Approximate values from a learned model (not first-principles results):

When non-crystalline Bi-P-Ga (26 at.% P and 25 at.% Ga, balance Bi) is calculated with ML-DFT (r2SCAN) (remark: a learned potential made the glass), the low-frequency dielectric constant is 27.2. When glassy TiHfLaON (17.8 at.% Ti, 12.8 at.% Hf, 10.7 at.% La, 21.7 at.% O and 37 at.% N) is calculated with ML-r2SCAN with HSE06's shift (remark: a learned potential made the glass; this method failed a lab check), the estimated band gap energy by the Tauc method is 2.95 eV. We ran ML-r2SCAN and r2SCAN+rVV10 on Ca2Se4Ti in No. 13 and found that its ε_s is 34.0. We ran ML-DFT (r2SCAN) on the (01-18) surface of LaBiO2 in R-3m and found that its surface energy σ is 0.58 J m⁻². We ran ML-hybrid DFT (HSE06) on glassy Se-Ge-Sn (22 at.% Ge and 5 at.% Sn, balance Se) (remark: a learned potential made the glass) and found that its estimated bandgap energy with band tails omitted is 2.24 eV. When GdNaS4Si in No. 4 (temp. 300 K) is calculated with ML-DFT (r2SCAN), the κ_L (isotopically pure) is 0.80 W/m·K. When MgSi2S5 in Fd-3m is calculated with ML-r2SCAN+rVV10, the shear modulus μ is 23.0 GPa. When a H_{i} center in ordered CdSe0.5S0.5 in No. 33 (growth conditions giving the lowest defect formation energy) is calculated with ML-r2SCAN with HSE06 band edges (remark: further charges may be stable), the defect formation energy with E_F halfway between the VBM and CBM is 1.21 eV.